ML-r2SCAN+rVV10 and r2SCAN predicts that Na3As (R-3c) has a polaron effective mass m*_p (electron) of 0.109 m_0.
ML-r2SCAN+U predicts that MgPdO3 (Fmmm) has a polaron effective mass m*_p (electron) of 1.45 m_0.
ML-r²SCAN predicts that Lu2YTaO6 (Imm2) has a polaron effective mass m*_p (electron) of 4.4 m_0.
ML-r2SCAN+rVV10 and r2SCAN gives Y3InTe6 (C2/m) a polaron effective mass m*_p (electron) of 0.54 m_0.
ML-r²SCAN predicts that C34H30N4O12 (P-1) has a polaron effective mass m*_p (electron) of 7.5 m_0.
ML-r²SCAN gives InH2PO3 (Pna21) a polaron effective mass m*_p (electron) of 1.99 m_0.
ML-r2SCAN+rVV10 and r2SCAN gives ordered AgInS1.5Se0.5 (C2) a polaron effective mass m*_p (electron) of 0.121 m_0.
ML-r²SCAN gives CaCu2Si3P6 (P1) a polaron effective mass m*_p (electron) of 0.54 m_0.
ML-r²SCAN gives double perovskite Ba2GdSbO6 a polaron effective mass m*_p (electron) of 0.65 m_0.
ML-r²SCAN predicts that Ce6ZnSi2S14 (P3) has a polaron effective mass m*_p (electron) of 3.15 m_0.
ML-r²SCAN gives LiAl(CO3)(OH)2 (Imma) a polaron effective mass m*_p (electron) of 1.05 m_0.
ML-r²SCAN predicts that TbEuTa2O8 (R3) has a polaron effective mass m*_p (electron) of 6.5 m_0.
ML-r²SCAN predicts that PbSc2O4 (Ama2) has a polaron effective mass m*_p (electron) of 1.81 m_0.
ML-r²SCAN gives CaLaGa3S7 (P21) a polaron effective mass m*_p (electron) of 1.14 m_0.
ML-r²SCAN gives MgZn2B4H12O3 (P21) a polaron effective mass m*_p (electron) of 1.45 m_0.
ML-r²SCAN predicts that La4N2Se3 (Pnnm) has a polaron effective mass m*_p (electron) of 1.19 m_0.